In place of calculations or measurements, all entries below give a machine-learned model's estimate of what the named method would yield. Some random noise has been added.

For the first-neighbour pair formed by the Ca-on-Mg substitution and Li at an interstitial site in rock-salt MgO, we find the ML-predicted HSE06 neutral-pair binding energy (positive when the pair is more stable than its separate neutral parts) to be 0.9 eV.
We consider the Ni_i defect where TiGe2 meets SiGe(001) (remark: an idealized interface), for which the ML-predicted r2SCAN interfacial segregation energy (energy at the preferred interface site, taking the semiconductor interior as zero) is -1.4 eV.
The ML-predicted HSE06 data give the neutral-state binding energy for a single Na atom replacing Al and H on the O sublattice side by side in α-Al2O3 as 2.6 eV.
With the ML-predicted HSE06 functional, the pair binding energy (neutral charge states, negative if unbound) for a pair of adjacent defects in InGaAs2 (P-4m2) comprising the O_i defect and a single Zn interstitial works out to 0.8 eV.
The predicted segregation energy (minimum dopant energy over interface sites minus its energy within the semiconductor) for the In-on-Si substitution at the interface between Mo3Si and Si(110) (remark: an idealized interface), using ML-predicted r2SCAN, is -1.6 eV.
Using ML-predicted HSE06, we find that the association energy (energy released on pairing, with all species neutral) for the Y-on-Si substitution in the first coordination shell of an interstitial Sc atom in Si (Fd-3m) is about 2.6 eV.
The predicted defect binding energy (pair and separate parts all uncharged, positive means bound) for the nearest-neighbour pair of a single vanadium atom replacing Si and Ga occupying one Si site in Si, using ML-predicted HSE06, is 1.07 eV.
Evaluating the neutral-pair binding energy (positive when the pair is more stable than its separate neutral parts) for Bi on the W sublattice immediately neighbouring one Cu atom in an interstitial position in bulk 2H-WS2 with ML-predicted HSE06 gives 1.5 eV.
The value we adopt for the ML-predicted HSE06 pairing energy (isolated neutral defects minus neutral pair, positive if bound) of vanadium at an interstitial site and Bi occupying one O site in adjacent positions in the anatase TiO2 lattice is about 2.1 eV.
Question: For Cu at an interstitial site bound to a vacant site bordered by four B in substitutional positions in silicon, what is the trapping energy (energy released when the neutral cluster binds one more neutral interstitial) in ML-predicted HSE06? Answer: about 1.86 eV.
The predicted binding energy (neutral pair relative to its separate neutral parts, positive if bound) for substitutional Fe on the Zr site in the first coordination shell of O at an interstitial site in ZrO2, using ML-predicted HSE06, is about 0.8 eV.
Next is vanadium on the C sublattice and the Ru_i defect side by side in C (Fd-3m), where ML-predicted HSE06 puts the pair binding energy (neutral charge states, negative if unbound) at about 3.9 eV.
In this work, the defect binding energy (pair and separate parts all uncharged, positive means bound) for a defect pair in SiGe with substitutional Ta on the Si site next to the N_i defect at the ML-predicted HSE06 level is about 3.0 eV.
The short answer is that the ML-predicted HSE06 defect-defect binding energy for WS2 (P63/mmc) with an extra Ru atom between lattice sites sitting right next to interstitial Co (remark: all defects neutral) is 0.81 eV.
For the In(101)/cubic perovskite-type SrMoO3(110) stack with C at 1/3 monolayer coverage between the layers (remark: this method has passed no lab check, and failed one on pairs that react), the impurity-modified work of separation expected from ML-predicted r2SCAN+rVV10 is 0.8 J/m2.
At the ML-predicted HSE06 level, the neutral-pair binding energy for a single Ag atom replacing Si with an extra C atom between lattice sites as its nearest neighbour in SiGe is 0.81 eV.
ML-predicted HSE06 | one vanadium atom in place of a host Mo atom next to a single Cr interstitial in bulk 2H-MoS2 | neutral-state binding energy | 1.5 eV
If you need the binding energy (neutral pair relative to its separate neutral parts, positive if bound) for SiGe (F-43m) containing one Bi atom in place of a host Si atom and the Ta-on-Si substitution as nearest neighbours, ML-predicted HSE06 gives 0.53 eV.
